A machine-learned model estimated all of the following values to approximate the stated functional; they are not calculations or measurements. Some random noise has been added.

Within the surrogate r²SCAN approximation, the dopant segregation energy (best interface site relative to the semiconductor interior, negative if the interface is preferred) for the Hf3Ge2 (U3Si2 type)/Si(001) heterointerface hosting one palladium atom in an interstitial position (remark: an idealized interface) takes the value about -2.2 eV.
Q: What is the surrogate HSE06 binding energy (positive if they attract) (between neutral defects) for a P–Li defect pair (P_C–Li_Si) in 4H-silicon carbide? A: about 3.7 eV.
Note on interstitial iron at the interface of Al2Hf2O7 on Si(001) (remark: an idealized interface; a learned potential made the glass): best-site segregation energy (interface minus semiconductor interior) with surrogate r²SCAN is -0.18 eV.
We consider the Cl interstitial complexed with the vacancy in Ge, for which the surrogate HSE06 Eb for neutral defects (positive means attraction) is about 2.4 eV.
Surrogate HSE06 | diamond cubic silicon (Fd-3m) containing the oxygen interstitial attached to the Sn4V cluster | incremental binding energy (separate cluster and interstitial minus the combined complex, all neutral) | 0.33 eV
Property: interfacial segregation energy; system: the beryllium-on-Si substitution at the plane of contact between TiCu (relaxed from COD 1524654) and Si(001) (remark: an idealized interface); surrogate r²SCAN value: about -2.4 eV.
Note on a complex of the vanadium interstitial and the manganese interstitial in hexagonal boron nitride: binding energy (positive if they attract) (between neutral defects) with surrogate HSE06 is about 1.2 eV.
Estimated separation energy per unit area (after relaxation, impurity kept on the side that minimizes the energy) for NiAl(110) bonded to Ni2Si(210) with oxygen at a dose of 1.1e15 cm^-2 in between (remark: this method has passed no lab check, and failed one on pairs that react) (surrogate r²SCAN+rVV10): 0.9 J/m2.
The surrogate HSE06 result for the binding energy Eb (positive = bound) for neutral defects of beryllium on the hafnium site next to vanadium on the hafnium site in hafnon (HfSiO4) is 5.71 eV.
Surrogate HSE06 pairing energy for neutral pair from neutral constituents (> 0 is attractive) for an As–S defect pair (As<sub>Ge</sub>–S<sub>Ge</sub>) in zinc-blende Si<sub>0.5</sub>Ge<sub>0.5</sub> (ordered alloy structure): 0.59 eV.
The work of separation after relaxation that surrogate r²SCAN assigns to W(110) in contact with B-terminated HfB2(0001) across an interface containing 0.83 ML of boron (remark: not checked against measurements) is about 3.0 J/m2.
